Rough figures, taken from calculations and perturbed at random.

If approximate r²SCAN+rVV10 with HSE06 band edges is used for BiBrTe/MgAl$_2$Se$_4$ bilayer, the resulting electron barrier from the lower sheet into the upper is about -1.16 eV.
With the approximate DFT (r2SCAN) functional, the shift of the band offsets (Ge less Si) for substitutional Sn on Ge or Si sites at the Ge/Si(111) interface (0.65×10¹⁴ per cm²) works out to 0.0 eV.
With exchange and correlation described by approximate hybrid DFT (HSE06), the binding energy (positive if they attract) (between neutral defects) for the hydrogen–vacancy complex (H$_{i}$–V$_{O}$) in InGaZnO$_4$ (P2/m, #10, an ordered alloy) is about 1.00 eV.
The entry for a native oxygen interstitial in InGaZnO$_4$ (P2/m, #10, an ordered alloy) records the approximate PBE0 transition level above valence band (0/-2) as about 3.22 eV.
